triclinic ordered CsTlTe1.5Se1.5 in P1, triclinic / ML-r2SCAN+rVV10 / hole mass: 0.98 m_e
orthorhombic Sc2TeI4 in Pbcn, orthorhombic / ML-r2SCAN+rVV10 / electron effective mass: 1.90 electron masses
triclinic CuLaCOCl4 in P-1, triclinic / ML-r2SCAN and r2SCAN+rVV10 / electronic permittivity: 3.20
amorphous Si56N37H7 at 2.219 g/cm³ / ML-r2SCAN+rVV10 (remark: a learned potential made the glass) / formation energy: -0.52 eV/atom
LaSb(100)/InP(110) interface / ML-r2SCAN+rVV10 with HSE06 band edges (remark: this method failed a lab check) / electron barrier: 0.41 eV
LaOBr(001) on Cu2CdGeSe4(001) / ML-r2SCAN+rVV10 with HSE06 band edges / valence offset (film less substrate): -2.67 eV
Cr2AlC(0001)/Y2Si2O7(110) interface / ML-r2SCAN+rVV10 with HSE06 band edges (remark: this method failed a lab check) / electron barrier: 1.72 eV
triclinic ordered Hf0.125Ti0.875O2 in P1, triclinic / ML-r2SCANh / estimated band gap: 3.81 eV
Pm-3m NiAl(110) on Aea2 Si2CN4(100) / ML-r2SCAN+rVV10 with HSE06 band edges (remark: this method failed a lab check) / electron barrier: 3.22 eV
rhombohedral Pt-Ti compound Pt3Ti2(10-11) surface in R32, rhombohedral / ML-r²SCAN / adsorption energy of OOH by r2SCAN: 2.14 eV
tetragonal cesium potassium zinc oxide (Cs2K4Zn2O5) in P42/mnm, tetragonal / ML-r²SCAN / static dielectric constant: 9.6
amorphous Si63Ta22Ti15 oxide / an ML model of a learned potential / density: 3.40 g/cm³
monoclinic Cu3Ag3PoSe5 in P21, monoclinic / ML-r2SCAN+rVV10 / estimated band gap: 0.00 eV
fergusonite TmNbO4 / ML-r²SCAN / static dielectric constant: 20.0
tetragonal bismuth oxide (Bi4O) in I4/mmm, tetragonal, (101) slab / ML-GGA-PBEsol / work function: 4.02 eV
film of amorphous In0.8Al0.2O1.5 on 4H-SiC / ML-r2SCAN with hybrid band edges (remark: a learned potential made the glass; this method failed a lab check) / electron barrier: -1.85 eV
ScVO4(101) grown on SnO2(100) / ML-r2SCAN+rVV10 (remark: this method failed a lab check) / work of separation: 0.88 J/m²
monoclinic Zr3Cu4SiO12 in Cm, monoclinic / ML-r²SCAN / bulk modulus: 154 GPa
monoclinic barium strontium zinc oxide (Ba10Sr5Zn3O18) in P21, monoclinic, (10-2) slab / ML-r²SCAN / ionization energy: 3.10 eV
tetragonal zinc vanadium sulfide (ZnVS2) in I-42d, tetragonal / ML-r²SCAN / bulk modulus: 74 GPa
monoclinic lanthanum iron oxide (La3FeO6) in Cc, monoclinic / ML-r2SCAN, with HSE06's ε∞ / static dielectric constant: 18.9
a-Te-Se-Ge-S (9 at.% Se, 4 at.% Ge and 4 at.% S, balance Te) / ML-r2SCAN+rVV10 (remark: a learned potential made the glass) / formation energy: 0.10 eV/atom
orthorhombic yttrium titanium nitride (YTi3N4) in Cmmm, orthorhombic, (201) slab / ML-r²SCAN / surface energy: 1.19 J/m²
monolayer ZrS3 on AuIn2(111) / ML-r2SCAN+rVV10 / unrelaxed work of separation: 0.45 J/m²
trigonal calcium copper zinc fluoride (CaCuZnF6) in P-31c, trigonal, neutral point defect V_Ca, μ_Ca at the Ca-rich limit / ML-r²SCAN / formation energy: 11.39 eV
spinel LiIr2O4 / ML-r²SCAN / bulk modulus: 142 GPa
LaIn0.25Ga0.75O3/PbHfO3 grown on BaSnO3(001) / an ML model of a dielectric-dependent hybrid + SOC (remark: this method failed a lab check) / hole barrier from the first layer into the second: -0.72 eV
amorphous zinc zirconium gallium aluminum oxide (Zn0.46Zr0.21Ga0.21Al0.12O1.375) / ML-r2SCAN+rVV10 (remark: a learned potential made the glass) / formation energy: -2.40 eV/atom
a-S-Te-Se-Ge-Si (26 at.% Te, 7 at.% Se, 5 at.% Ge and 4 at.% Si, balance S) / ML-r2SCAN+D3 (remark: a learned potential made the glass) / estimated gap without tail states: 1.50 eV
interface between Pb(001) and β-silicon nitride-structured Si3N4(0001) / ML-r2SCAN+rVV10 with HSE06 band edges / electron barrier: 3.75 eV
amorphous In0.8Ta0.2O1.7 on 4H-SiC / ML-r2SCAN with hybrid band edges (remark: a learned potential made the glass; this method failed a lab check) / electron barrier: -1.73 eV
Ta3Tl on amorphous ZrO2 / ML-r²SCAN (remark: a learned potential made the glass) / unrelaxed work of separation: 1.52 J/m²